# ML estimates for real and hypothetical materials

Calculations on Zn₃PdBa in #63 with ML-r²SCAN yield an unscreened intraband plasma energy of 3.90 eV. With ML-r²SCAN, we obtain for CaBa₃O in #221 a DOS(E_F) of 0.68 per eV per atom. Calculations on Cl-site S (S_Cl) in HfCl₄ (hafnium(IV) chloride) in #13 with ML-r²SCAN+rVV10, against HSE06's band edges yield a deepest defect energy level (above the VBM or below the CBM, whichever is closer) of 2.40 eV. With ML-r²SCAN+U, we obtain for MoAlNiO₄ in #25 a mass density of 5.59 g/cc. With ML-r²SCAN, we obtain for Co₃YB in #99 a σ_abs/V for a small spherical nanoparticle in water at λ = 700–1350 nm of 4.09 μm²/μm³. With ML-r²SCAN, we obtain for Zr₃AlN₄ in #221 a reflectance trough wavelength of 419 nm. With ML-r²SCAN+rVV10, we obtain for N3AuSb8 in Immm an absorptive part of the interband relative permittivity at 0.75 eV of 46.7. Calculations on Pt₂NdHf₂ in #71 with ML-r²SCAN yield a spectral reflectance R(λ) at 550 nm of 55.1 %.